These calculated values have been blurred a little, so none is exact.

If you need the hole barrier for ZnO(0001) with a TaIr₃ overlayer (remark: this method failed its lab check), approximate r²SCAN with HSE06 band edges gives 2.52 eV.
The approximate r²SCAN+rVV10 with HSE06 band edges hole barrier for Cmcm BaPd(010) on I4/mcm KN3(112) (remark: this method failed a lab check: a barrier's change between two metals on one substrate) is 4.1 eV.
At the approximate r²SCAN with hybrid band edges level, the hole barrier for amorphous Al0.7Ca0.3O1.35 on SiGe3 (remark: a learned potential made the glass; this method failed its lab check) is about 3.5 eV.
Approximate r²SCAN with HSE06 band edges puts the hole barrier for 3C-SiC(001) with a NiSi₂ overlayer (remark: this method failed its lab check) at 1.44 eV.
Density functional theory with approximate r²SCAN+rVV10 with HSE06 band edges puts the hole barrier for Fm-3m Ir(110) on Pnma La2TiO5(001) (remark: this method failed a lab check: a barrier's change between two metals on one substrate) at about 2.9 eV.
For the hole barrier of Fm3̄m VH₂(110) on top of Fdd2 Ag₂O₃(010) (remark: this method failed a lab check: a barrier's change between two metals on one substrate), approximate r²SCAN+rVV10 with HSE06 band edges yields about 1.80 eV.
Within approximate r²SCAN with HSE06 band edges, the hole barrier for the amorphous Al₂O₃/crystalline Ir interface, with 2 O/nm² at the interface (remark: a learned potential made the glass; doubtful) comes to 2.2 eV.
Note on Si(001) with a TaB₂ overlayer (remark: this method failed its lab check): hole barrier with approximate r²SCAN with HSE06 band edges is 0.17 eV.
Our approximate r²SCAN with HSE06 band edges estimate of the hole barrier for V on diamond(110) (remark: this method failed its lab check) is 1.03 eV.
The approximate r²SCAN+rVV10 with HSE06 band edges hole barrier for Fm3̄m ScAs(100) on top of Pbcn CaNb₂O₆(100) (remark: this method failed a lab check: a barrier's change between two metals on one substrate) is 3.5 eV.
For Fm3̄m Pd(110) on top of Pbam Ca₂SnO₄(101) (remark: this method failed a lab check: a barrier's change between two metals on one substrate), the hole barrier expected from approximate r²SCAN+rVV10 with HSE06 band edges is 2.94 eV.
Within the approximate r²SCAN with HSE06 band edges approximation, the hole barrier for AlN(0001) with an YCu₂ overlayer (remark: this method failed its lab check) takes the value about 2.48 eV.
Density functional theory with approximate r²SCAN with HSE06 band edges puts the hole barrier for crystalline Hf3ScN4 on amorphous HfO2 (remark: a learned potential made the glass; doubtful) at 4.68 eV.
